Read every value below as a machine-learned estimate of what the stated method would give, not as a calculation or measurement. Some random noise has been added.

If you need the interfacial segregation energy for one Bi atom in place of a host Ge atom at the interface that Ge(001) forms with amorphous La2O3 (remark: an idealized interface; a learned potential made the glass), surrogate r2SCAN gives about -1.12 eV.
For a system consisting of the amorphous Hf0.6Mg0.4O1.6/Si(001) heterointerface hosting substitutional B (remark: an idealized interface; a learned potential made the glass), the surrogate r2SCAN solute segregation energy (energy with the dopant at its preferred interface site less that with it in the semiconductor) is -0.2 eV.
The predicted segregation energy (final minus initial energy as the dopant leaves the semiconductor interior for the best interface site) for Be on the Ge sublattice at the interface between ScPd and Ge(111) (remark: an idealized interface), using surrogate r2SCAN, is about -1.17 eV.
The interface segregation energy (referenced to the dopant inside the semiconductor, negative if the best interface site attracts it) for one S atom in place of a host Si atom at the interface between Na and Si(110) (remark: an idealized interface), according to surrogate r2SCAN, is -2.8 eV.
Method: surrogate r2SCAN; property: solute segregation energy (energy with the dopant at its preferred interface site less that with it in the semiconductor); structure: an interface between Gd3Si5 and Ge(110) containing an extra Au atom between lattice sites (remark: an idealized interface); value: -3.4 eV.
The entry for Hf at an interstitial site placed at the Pt-on-Ge(111) interface (remark: an idealized interface) records the surrogate r2SCAN interface segregation energy as -4.1 eV.
Density functional theory with surrogate r2SCAN puts the dopant segregation energy (positive if the dopant prefers the semiconductor interior to every interface site) for B substituting for Si at the boundary between Si(001) and a film of TiAl2 (remark: an idealized interface) at -1.4 eV.
The value we adopt for the surrogate r2SCAN segregation energy per dopant atom of the Cr_i defect placed at the HfGe-on-Si(111) interface (remark: an idealized interface) is -2.9 eV.
Surrogate r2SCAN predicts the bulk-to-interface transfer energy (dopant energy at the best interface site minus that in the semiconductor) for an interstitial vanadium atom at an interface site in the Rh2Sb/Si(110) stack (remark: an idealized interface) to be about -2.2 eV.
Here the segregation energy (best interface site versus semiconductor bulk, negative values favour pile-up) for a single O interstitial at the interface between TaGe2 and Si(001) (remark: an idealized interface) is given by surrogate r2SCAN as -0.31 eV.
For the segregation energy for Zn on the Ge sublattice at the plane of contact between GdSi2 and Ge(111) (remark: an idealized interface), the surrogate r2SCAN value is -0.5 eV.
